{"compound": "Lu₄CuO₇", "space_group": "C2/m, monoclinic", "method": "ML-r²SCAN", "estimated Eg [eV]": 0.93}
{"compound": "BiCoNbO₅", "space_group": "P-1, triclinic", "method": "ML-r2SCAN+U", "shear modulus of elasticity [GPa]": 34.2}
{"compound": "SrSnO₃/AgTaO₃ heterojunction (substrate: Ba₀.₅Sr₀.₅Zr₀.₂₅Ti₀.₇₅O₃(001))", "method": "an ML model of a dielectric-dependent hybrid+SOC", "remark": "this method failed a lab check", "CBO (second layer relative to the first layer) [eV]": 0.01}
{"compound": "crystalline Mo3WC4 on amorphous ZrO2", "method": "ML-r²SCAN", "remark": "a learned potential made the glass; this method failed a lab check", "effective metal work function [eV]": 4.22}
{"compound": "amorphous Hf₀.₇₄W₀.₁₄P₀.₁Si₀.₀₂Ox", "method": "ML-r2SCAN with HSE06's shift", "remark": "a learned potential made the glass; this method failed a lab check", "estimated optical gap E_opt from Tauc extrapolation [eV]": 4.31}
{"compound": "La2Pd2Zn", "space_group": "P4/mbm", "system": "(211) surface", "method": "ML-r²SCAN", "workfunction [eV]": 2.97}
{"compound": "GaAs (100) contacted by V₃Ir", "method": "ML-r²SCAN", "γ_int [J/m²]": 1.31}
{"compound": "LuSi on CdS(0001)", "method": "ML-r2SCAN with HSE06 band edges", "remark": "this method failed a lab check", "n-type Schottky barrier [eV]": -0.38}
{"compound": "Sr₃MgAl₁₂", "space_group": "P4/mmm, tetragonal", "method": "ML-r²SCAN", "plasma frequency [eV]": 4.97}
{"compound": "La₂NiRh", "space_group": "P2₁/m, monoclinic", "method": "ML-r²SCAN", "B0 [GPa]": 66}
{"compound": "NaOHfN", "space_group": "P21/m", "method": "ML-HSE06", "estimated Eg [eV]": 3.68}
{"compound": "amorphous Al₀.₇₇Ti₀.₁₆Y₀.₀₇Ox", "method": "ML-r2SCAN+rVV10", "remark": "a learned potential made the glass", "Young's modulus [GPa]": 150}